ML-DFT (r2SCAN) gives Au2Pb4S7Sc2Se (C2) a Debye temperature of 187 K.